- CdAl4As4S (R3m, no. 160): ML-DD-r2SCANH with spin-orbit coupling minimum direct energy gap less the fundamental gap with the dielectric-dependent hybrid DD-r²SCANH 0.181 eV
- Sr6IrIn(FeO3)6 (P-1, no. 2): ML-r2SCAN+U energy offset ΔE to the next same-spin valence band 0.095 eV
- Sr2Ca2Fe3Co2Si8Ru3 (Immm, no. 71): ML-r²SCAN logarithmic volume derivative of the magnetic moment 1.72
- AgMnYCl6 (P3m1): ML-r2SCAN with spin–orbit coupling SOC-corrected r2SCAN band gap 3.37 eV